ML-r²SCAN+rVV10 with HSE06 band edges predicts that a cubic ZrRu (110)/monoclinic MnPS3 (001) Schottky contact (remark: this method failed a lab check) has a Φ_Bp of 1.9 eV.

ML-r²SCAN+rVV10 with HSE06 band edges gives a cubic Ti3AlC (100)/cubic CeO2 (111) Schottky contact (remark: this method failed a lab check) a Φ_Bp of 2.7 eV.

ML-r²SCAN+rVV10 with HSE06 band edges gives a tetragonal Mo5Si3 (110)/rhombohedral GeTe (11-20) Schottky contact (remark: this method failed a lab check) a Φ_Bp of 0.1 eV.

ML-r²SCAN+rVV10 with HSE06 band edges predicts that a cubic Cu (100)/cubic RbCaF3 (100) Schottky contact (remark: this method failed a lab check) has a Φ_Bp of 5.5 eV.

ML-r²SCAN+rVV10 with HSE06 band edges predicts that R-3m Bi(0001) on Fm-3m ZnO(100) (remark: this method failed a lab check) has a Φ_Bp of 1.8 eV.

ML-r²SCAN+rVV10 with HSE06 band edges predicts that a rhombohedral MoB2 (10-14)/orthorhombic AlInN2 (010) [wurtzite (10-10)] Schottky contact (remark: this method failed a lab check) has a Φ_Bp of 2.1 eV.

ML-r²SCAN+rVV10 with HSE06 band edges predicts that an orthorhombic TaNi3 (010)/tetragonal BaSe3 (100) Schottky contact (remark: this method failed a lab check) has a Φ_Bp of 0.8 eV.

ML-r²SCAN+rVV10 with HSE06 band edges gives P4/nmm TaMoN(001) on P-3m1 BaMg2P2(10-11), fit 3 (remark: this method failed a lab check) a Φ_Bp of 1.7 eV.